Approximate values: calculated results with some random noise added.

Note on substitutional Be on Ge or Si sites at the Si0.5Ge0.5/Si(001) interface (0.84×10¹⁴ per cm²) (remark: the alloy is an ordered stand-in): bulk-to-interface segregation energy ΔE_seg (Si0.5Ge0.5 bulk reference) with approximate DFT-r2SCAN is about 0.16 eV.
For the migration barrier for 3D percolation for Ni-vacancy-assisted migration of Ni-site Al in fluorite-type nickel disilicide (Fm-3m, No. 225) (remark: In r2SCAN the search met a form with two or more host atoms on other elements' sites, 3.2 eV under the path's top), the approximate DFT-r2SCAN value is about 3.52 eV.
We consider N on O's site next to Zr on Al's site in α-Al2O3 (R-3c), for which the approximate DFT-HSE06 Eb (positive if bound) for neutral pair from neutral constituents is about 4.0 eV.
We report the approximate PBE0 transition level ε(+/-) measured from the VBM for the Ta–Ba complex (Ta_Hf–Ba_Hf) in monoclinic hafnia (remark: the host may rearrange around Ba_Hf–Ta_Hf(+1)) as 1.9 eV.
Approximate r²SCAN+rVV10 with HSE06 band edges puts the VBM of the film relative to the substrate for BaAu2P4(011) (Fddd) grown on Si(111) (Fd-3m) at -0.25 eV.
Estimated Eb (positive if bound) for La_Zr (q = -1) + W_Hf (q = -2) → (La_Zr–W_Hf) (q = -3) for the W–La complex (W_Hf–La_Zr) in ordered Hf0.5Zr0.5O2 (Pc, No. 7, an ordered alloy) (approximate PBE0): 0.06 eV.
We consider PbS(100) (Fm-3m) grown on AlP(110) (F-43m), for which the approximate r²SCAN+rVV10 with HSE06 band edges VBM of the film relative to the substrate is 1.1 eV.
For the diffusion activation energy Q for Ti-vacancy-assisted migration of Ti-site Mo in hcp titanium (P6_3/mmc, No. 194), the approximate DFT-r2SCAN value is 2.8 eV.
Estimated highest saddle-point energy for solute jumps for Ni-vacancy-assisted migration of Ni-site Cr in orthorhombic nickel monosilicide (Pnma, No. 62) (approximate DFT-r2SCAN): 1.94 eV.
